Within ML-DFT (r2SCAN), a neutral S vacancy in Ce5As4S (Immm) is found to have a M$_{tot}$(with vacancy) − M$_{tot}$(pristine) of 0.264 μB.

P$_2$Te (#12) was studied in ML-r2SCAN+rVV10, where its volume-normalized absorption cross section of a small nanosphere in water (700–1350 nm) equals 6.13 μm²/μm³.

Within ML-hybrid DFT (HSE06), Tl$_2$NiS$_2$ (#221) is found to have a density of 7.32 g/cc.

Within ML-DFT (r2SCAN), HfSc$_4$Ag$_5$ (#123) is found to have a second-order elastic constant C$_{33}$ of 122 GPa.

Y3NiZn (Pnma) was studied in ML-DFT (r2SCAN), where its energy of cohesion equals 4.01 eV per atom.

La$_2$Sc$_{12}$Sb$_3$Te$_{13}$ (#131) was studied in ML-r2SCAN+rVV10, where its hyperbolic spectral bandwidth Δ(ħω) equals 0.000 eV.

CsK4Rb3Tl8Te8 (P-3m1) was studied in ML-r2SCAN shifted to the HSE06 gap with spin–orbit coupling, where its 589 nm birefringence equals 0.29.

MnPd$_{48}$Sn$_{15}$ (#42) was studied in ML-DFT (r2SCAN), where its energetic preference for ferromagnetism over the lowest-lying alternative ordering equals -1 meV per magnetic atom.